Compound & Symmetry & System & Functional & Remark & Result \\
\hline
carbon (C) & P6$_{3}$/mmc, #194 & Mo at infinite dilution & ML-r²SCAN+rVV10 & - & E$_{sol}$ relative to the pure solute element 4.74 eV \\
C$_{3}$In$_{3}$Lu & P6$_{3}$/mmc, #194 & (10$\bar{1}$2)-oriented surface & ML-RPBE & - & energy of adsorption of OH (GGA-RPBE) -1.10 eV \\
BiCuO$_{3}$Pt & P2$_{1}$2$_{1}$2$_{1}$, #19 & - & ML-r²SCAN+rVV10 & - & shear modulus of elasticity 26.0 GPa \\
orthorhombic KAuO$_{2}$ (011) on calcium ferrite-type SrIn$_{2}$O$_{4}$ (001) & - & - & ML-r²SCAN+rVV10 with HSE06 band edges & - & valence-band edge of KAuO$_{2}$ above that of SrIn$_{2}$O$_{4}$ 0.26 eV \\
CaAu$_{5}$ in contact with Si (110), with Mo segregated at the interface & - & - & ML-DFT-r2SCAN & - & interface energy per unit area 0.58 J m-2 \\
amorphous SiAsSeS (atomic ratio Si:As:Se:S = 9:34:26:31) & - & - & ML-DFT-HSE06 & a learned potential made the glass & predicted band gap excluding tail states 2.55 eV \\
junction between Ba$_{x}$Sr$_{1-x}$ZrO$_{3}$ (x = 0.5) and Y$_{0.5}$Bi$_{0.5}$Al$_{0.25}$Sc$_{0.75}$O$_{3}$, strained to Ba$_{0.5}$Sr$_{0.5}$Hf$_{0.5}$Sn$_{0.5}$O$_{3}$ (001) & - & - & an ML model of a dielectric-dependent hybrid + SOC & this method failed a lab check & conduction-band edge of Y$_{0.5}$Bi$_{0.5}$Al$_{0.25}$Sc$_{0.75}$O$_{3}$ above that of Ba$_{0.5}$Sr$_{0.5}$ZrO$_{3}$ -0.26 eV \\
Ni$_{3}$Ca/a-HfSiO$_{4}$ interface & - & - & ML-DFT-r2SCAN & a learned potential made the glass & work of adhesion W$_{ad}$ for rigid separation 1.82 J m-2 \\
amorphous Zr0.6Hf0.4O2 on InGaAs2 & - & - & ML-r²SCAN with hybrid band edges & a learned potential made the glass; this method failed a lab check & conduction band offset (Zr$_{0.6}$Hf$_{0.4}$O$_{2}$ relative to InGaAs$_{2}$) 2.50 eV \\
MnO$_{8}$Sb$_{4}$ & C2/m, #12 & - & ML-DFT-HSE06 & - & high-frequency dielectric constant 4.32 \\
CuLiO$_{4}$Zn$_{2}$ & C2/m, #12 & - & ML-r²SCAN+U & - & shear modulus of elasticity 52 GPa \\
amorphous CaZrLaMg (atomic ratio Ca:Zr:La:Mg = 73:15:7:5) & - & - & ML-DFT-r2SCAN & a learned potential made the glass & density 2.29 g/cm3 \\
Ta$_{2}$B in contact with Si (111) & - & - & ML-r²SCAN with HSE06 band edges & this method failed a lab check & n-type barrier height 0.46 eV \\
Ga$_{2}$NNa$_{4}$Sr$_{2}$ & P$\bar{6}$2m, #189 & - & ML-DFT-r2SCAN & - & predicted band gap 0.00 eV \\
CuMgBeAlS4 & P21/c & S on Mg's site & ML-r²SCAN with HSE06 band edges & further charges may be stable & ε(+/0) − E$_{v}$ 0.54 eV \\
Cu (001) in contact with Mg-terminated cubic perovskite-type KMgF$_{3}$ (001) & - & - & ML-r²SCAN+rVV10 with HSE06 band edges & - & n-type barrier height 4.51 eV \\
amorphous Si–Ti–O (29.3 at.% Si, 4 at.% Ti and 66.7 at.% O) & - & - & ML-DFT-r2SCAN & a learned potential made the glass & formation energy E$_{f}$ -2.94 eV atom⁻¹ \\
Cu (111) in contact with Sr-terminated orthorhombic perovskite-type SrZrO$_{3}$ (010) & - & - & ML-r²SCAN+rVV10 with HSE06 band edges & - & n-type barrier height 2.11 eV \\
Ti$_{3}$Rh$_{5}$ in contact with GaAs (001) & - & - & ML-r²SCAN with HSE06 band edges & this method failed a lab check & n-type barrier height 0.60 eV \\
As$_{6}$O$_{25}$Si$_{5}$ & R3, #146 & - & ML-DFT-r2SCAN & - & predicted band gap 4.36 eV \\
Hg0.625Cd0.375Se0.125Te0.875/MgSe0.3125Te0.6875 on CdTe(110) & - & - & ML-HSE06 + SOC & this method failed a lab check & conduction-band edge of MgSe$_{0.3125}$Te$_{0.6875}$ above that of Hg$_{0.625}$Cd$_{0.375}$Se$_{0.125}$Te$_{0.875}$ 1.45 eV \\
Mg8Te7O & R3m & interstitial Te, in the growth that favours it most & ML-r²SCAN+rVV10 with HSE06 band edges & further charges may be stable & defect formation energy at mid-gap 1.43 eV \\
CuO$_{14}$Se$_{2}$Tb$_{2}$Te$_{2}$ & P$\bar{1}$, #2 & temp. 300 K & ML-DFT-r2SCAN & - & isotopically pure lattice thermal conductivity 2.22 W/m·K \\
Os/a-SiO$_{2}$ interface & - & - & ML-DFT-r2SCAN & a learned potential made the glass; this method failed a lab check & effective work function (EWF) 4.58 eV \\